# Learned estimates of DFT results for possibly hypothetical materials

| crystal | space group | method | result |
|---|---|---|---|
| Ga2CuBiPd2Rh | P-6m2 | ML-r2SCAN+rVV10 | cohesive energy 4.2 eV/atom |
| Rb2ZrBr2F4 | C2/m | ML-r2SCAN | predicted least direct gap 4.9 eV |
| Sc4Fe | I4/m | ML-r2SCAN | elastic constant (C33) 87 GPa |
| Mg2SiSe4 | P21/c | ML-HSE06 | electronic polarisability 23 Å³ per formula unit |
| MgTa2GeRu3 | P-42m | ML-r2SCAN | unscreened plasma energy of free electrons 2.8 eV |
| La3Ga2Se7 | P21 | ML-r2SCAN | electron polaron mass 1.7 m_e |
| Sr2AuGe2N | Fmmm | ML-r2SCAN | states at Fermi level with spin-orbit coupling 0.27 per eV per atom |
| ScGeTe3 | P21/m | ML-r2SCAN | resistivity times mean free path along best axis 27 ×10⁻¹⁶ Ω m² |
| film of tetragonal CoGa3(001) on orthorhombic In4Te3(100) | - | ML-r2SCAN+rVV10 | shortest distance across 2.5 Å |
| Zr6NiPd | I4/mmm | ML-r2SCAN | daylight through a 10 nm film 22 % |
| IrCu3 | P4/mmm | ML-r2SCAN | Poisson ratio 0.34 |
| VRh4Zn3 | R-3m | ML-r2SCAN | absorption of a small sphere in water (700 to 1350 nm) 3.1 μm²/μm³ |
| AuBr | P4/nmm | ML-r2SCAN+rVV10 | predicted gap slope with log volume 3.6 eV |
| Mg3Mn6Zn6CoO22 | R-3 | ML-r2SCAN+U shifted to the HSE06 gap | predicted onset above band gap 0.21 eV |
| LiBaIrO6 | F-43m | ML-r2SCAN | electron polaron mass 2.8 m_e |
| La3BeScS7 | Cmcm | ML-r2SCAN shifted to the HSE06 gap | onset of direct absorption at 1 per μm 2.6 eV |
| film of tetragonal TaAs(001) on rhombohedral IrF3(10-14) | - | ML-r2SCAN+rVV10 | shortest distance across 2.0 Å |
| SrCa2Bi2 | C2 | ML-r2SCAN+rVV10 | zero point energy 20 meV/atom |
| RbTlMgF4 | I4mm | ML-r2SCAN shifted to the HSE06 gap | refractive index at long wavelengths 1.7 |
| Ag2MnSnS4 | I-4 | ML-r2SCAN | Young's modulus 39 GPa |
| NaLi2TaSi4O12 | P21 | ML-r2SCAN | density 3.7 g/cm³ |
| YRuZn4 | F-43m | ML-r2SCAN | lowest plasmon 14 eV |
| La3Sn4 | Cmcm | ML-r2SCAN | cohesive energy with spin-orbit coupling 4.2 eV/atom |
| Mn2Al3Ni5Pt2Rh4 | Pmmm | ML-r2SCAN | universal anisotropy index 0.7 |